Machine-learning estimates, not calculations

monoclinic HfO2, indium replacing a hafnium atom beside cadmium in place of one hafnium atom
functional: surrogate HSE06
remark: shallow levels aren't counted
ε(-1/-3) referenced to the valence band edge: 1.55 eV

diamond cubic Si (Fd-3m), Cu interstitial paired with the Cu_i defect at nearest-neighbour distance
functional: ML-estimated HSE06
neutral binding energy: 0.63 eV

Al2O3, interstitial Se, q = 0, θ-phase
functional: ML-predicted r2SCAN
diffusion barrier: 0.19 eV

4H-SiC, Co interstitial in charge state 0
functional: ML-predicted r2SCAN
migration barrier: 1.45 eV

wurtzite GaN, F on N's site next to interstitial Na
functional: ML-HSE06
binding energy of the pair in charge state +3: -1 eV

wurtzite AlN (P63mc), Ba on Al's site next to W on Al's site
functional: ML-predicted HSE06
binding energy (positive if they attract) (Ba_Al(-1) + W_Al(0) → Ba_Al–W_Al(-1)): 0.36 eV

monoclinic ZrO2, Al_Zr-Cu_i complex
functional: surrogate HSE06
binding energy (positive if they attract) (between neutral defects): 4.8 eV